Estimated by a model fitted to DFT

When the Be_Si–Bi_C complex in 4H-SiC is calculated with ML-estimated HSE06 hybrid DFT, the binding energy of the complex ((Be_Si-Bi_C)⁻ from Be_Si²⁻ + Bi_C⁺, > 0 is attractive) is 2.62 eV.
We ran surrogate HSE06 hybrid DFT on the Li_Hf–Zr_Hf complex in monoclinic HfO2 (remark: shallow levels aren't counted) and found that its (-/3-) defect level above the top of the valence band is 1.73 eV.